Neural-network predictions:

[ML-r²SCAN] Ir2In2C in Immm: universal anisotropy index = 1.55
[ML-r²SCAN] Sc3Pt4In in R-3m, no. 166: universal anisotropy index = 1.77
[ML-r²SCAN] Bi6PS5 in C2/m, no. 12: universal anisotropy index = 2.72
[ML-r²SCAN] Ca7MgZr5Zn14Sb14 in P4/mmm, no. 123: universal anisotropy index = 0.262
[ML-r²SCAN] NaHfTi2CoPtO10 in P-1, no. 2: universal anisotropy index = 1.13
[ML-r²SCAN] Ca4AgPO2 in Amm2, no. 38: universal anisotropy index = 0.42
[ML-r²SCAN] Co24Zr5 in I-43m, no. 217: universal anisotropy index = 0.42
[ML-r²SCAN] Sc6Ga2N in Fm-3m, no. 225: universal anisotropy index = 0.85
[ML-r²SCAN] ordered Pd3Al0.5Ga0.5 in P4/mmm, no. 123: universal anisotropy index = 2.59
[ML-r²SCAN+rVV10] Se15H13F in Cc: universal anisotropy index = 0.75
[ML-r²SCAN] SiRhSb in P-62m, no. 189: universal anisotropy index = 0.58
[ML-r²SCAN] MoSi in P21/m, no. 11: universal anisotropy index = 0.38